# ML estimates for known or invented materials

At the ML-DFT-r2SCAN level, HfGaCu [I4mm] shows a cohesive energy with spin-orbit coupling of 4.60 eV/atom.

According to ML-DFT-r2SCAN, CeAuGa3 [I4mm] has a reflectance (450 nm) of 55.6 %.

According to ML-DFT-r2SCAN, Li2Y9Co8PC9 [P4/mmm] (remark: probably metallic, and in good metals electrons carry most of the heat) has a minimum lattice thermal conductivity of 1.16 W/(m K).

According to ML-DFT-r2SCAN, TiPtZn [Pmn21] has a width of hyperbolic range of 0.000 eV.

According to ML-r2SCAN+rVV10, the cubic NiAl (110)/rhombohedral Sb (0001) interface has a contact potential of 0.66 eV.

At the ML-DFT-r2SCAN level, Nd2AuSi3 [Pnma] shows an elastic constant (C66) of 63.4 GPa.

At the ML-r2SCAN shifted to the HSE06 gap level, CaAg2SiS4 [I222] shows an estimated onset above band gap of 1.427 eV.

At the ML-r2SCAN + SOC level, C4H8N2O6Zn [C2/c] shows a conduction spin splitting coefficient α of 0.0000 eV Å.

At the ML-r2SCAN+U level, NiPd(LaO3)2 [R-3] shows an estimated least direct gap of 1.94 eV.

According to ML-DFT-r2SCAN, MnSi2SnPt9Au4 [P4/mmm] has an estimated band gap with spin-orbit coupling of 0.00 eV.

According to ML-DFT-r2SCAN, La2Y2Al2GaGe [Cm] has a reflectance (633 nm) of 48.8 %.

At the ML-DFT-r2SCAN level, Gd(SO4)F (gadolinium fluoride sulfate) [C2/m] shows an isochoric specific heat at 298 K of 0.445 J/(g K).

At the ML-DFT-r2SCAN level, La4Hf6Si12C2O3 [Pm] shows a lowest plasma frequency of 1.10 eV.

At the ML-DFT-r2SCAN level, Mg2Co3Pt [R-3m] shows an absorption of a small sphere in water (400 to 700 nm) of 18.8 μm²/μm³.

At the ML-DFT-r2SCAN level, HfTi2Ni4Ge4 [C2] shows a reflectance (650 nm) of 51.7 %.

At the ML-r2SCAN+rVV10 level, CsK2At3 [P-3m1] shows a vibrational free energy (200 K) of -45.2 meV/atom.